Estimated by a model fitted to DFT

We ran surrogate r²SCAN+rVV10 on Ni3Sn4(001) (C2/m) on Na(110) (Im-3m) and found that its work of separation is 1.1 J/m².
When Pt2Si(112) (I4/mmm) on TiN(100) (Fm-3m) is calculated with surrogate r²SCAN+rVV10, the work of separation is 1.8 J/m².
When MoSi-ended A15-structured Mo3Si(001) covered by Zn(0001) is calculated with surrogate r²SCAN+rVV10 (remark: this method has passed no lab check, and failed one on pairs that react), the work of separation is 2.5 J/m².
We ran surrogate r²SCAN+rVV10 on R-3c Ti2O3(01-12) on Fm-3m K2Pt(110) (remark: this method failed a lab check: work of separation) and found that its work of separation is 1 J/m².
When Nb3Au(110) (Pm-3n) on KLaO2(10-14) (R-3m) is calculated with surrogate r²SCAN+rVV10 (remark: this method failed a lab check: work of separation), the work of separation is 1.4 J/m².
When P-6m2 WC(10-10) on I4/mcm Cr5B3(101) is calculated with surrogate r²SCAN+rVV10, the work of separation is 6 J/m².
When SnSb2Te4(0001) (R-3m) on Mg2Sn(111) (Fm-3m) is calculated with surrogate r²SCAN+rVV10, the work of separation is 0.5 J/m².
When Mo5Ge3(100) (I4/mcm) on BAs(110) (F-43m) is calculated with surrogate r²SCAN+rVV10 (remark: this method failed a lab check: work of separation), the work of separation is 1.6 J/m².
When wolframite-structured MgWO4(−111) covered by Ca(111) is calculated with surrogate r²SCAN+rVV10 (remark: this method failed a lab check: a work of adhesion's change between two substrates), the work of separation is 1.7 J/m².
When Mo5Ge3(110) (I4/mcm) on Ta5Si3(110) (I4/mcm) is calculated with surrogate r²SCAN+rVV10, the work of separation is 5.4 J/m².
When TbZn(100) (Pm-3m) on Fe(110) (Im-3m) is calculated with surrogate r²SCAN+rVV10, the work of separation is 3.6 J/m².
When Th(100) (Fm-3m) on ZrH2(101) (I4/mmm) is calculated with surrogate r²SCAN+rVV10, the work of separation is 2.1 J/m².
We ran surrogate r²SCAN+rVV10 on zircon-structured YPO4(100) covered by In(101) (remark: this method failed a lab check: a work of adhesion's change between two substrates) and found that its work of separation is 0.5 J/m².
When NbAs(103) (I4_1md) on ZrGe(001) (Pnma) is calculated with surrogate r²SCAN+rVV10, the work of separation is 1.9 J/m².
We ran surrogate r²SCAN+rVV10 on YGa2(0001) (P6/mmm) on TiSi2(010) (Cmcm) and found that its work of separation is 3.1 J/m².
We ran surrogate r²SCAN+rVV10 on MgSe(100) (Fm-3m) on CsAu(100) (Pm-3m) and found that its work of separation is 0.4 J/m².
We ran surrogate r²SCAN+rVV10 on TaGe2(10-10) (P6_222) on CaWO4(112) (I4_1/a) (remark: this method failed a lab check: work of separation) and found that its work of separation is 1.1 J/m².
We ran surrogate r²SCAN+rVV10 on CuZn(110) on Mo2N(101) (anti-anatase structure) (remark: this method has passed no lab check, and failed one on pairs that react) and found that its work of separation is 2.7 J/m².
When MoP(0001) (P-6m2) on Rh2P(100) (Fm-3m) is calculated with surrogate r²SCAN+rVV10, the work of separation is 5.6 J/m².
When InTe(100) (Fm-3m) on PrPt2(100) (Fd-3m) is calculated with surrogate r²SCAN+rVV10, the work of separation is 1.8 J/m².
When Ti2N(110) (P4_2/mnm) on AcH2(111) (Fm-3m) is calculated with surrogate r²SCAN+rVV10, the work of separation is 1.9 J/m².
We ran surrogate r²SCAN+rVV10 on Sr3SnO(110) (Pm-3m) on ZrB12(100) (Fm-3m) and found that its work of separation is 1.5 J/m².
We ran surrogate r²SCAN+rVV10 on Al(001) on MoB2(01−12) (rhombohedral MoB2 structure) (remark: this method has passed no lab check, and failed one on pairs that react) and found that its work of separation is 3.3 J/m².
When NiSi(001) (Pnma) on Ru5Si3(010) (Pbam) is calculated with surrogate r²SCAN+rVV10, the work of separation is 4.2 J/m².